{"compound": "interface between BePd and Ga2AsP(001)", "method": "ML-r²SCAN with HSE06 band edges", "remark": "this method failed a lab check", "Ec − EF at the interface [eV]": 1.12}